Machine-learning estimates, not calculations

a fcc Pt(100)/tetragonal TaMoN(001) stack was studied in ML-r²SCAN+rVV10, where its work of separation equals 3.3 J/m².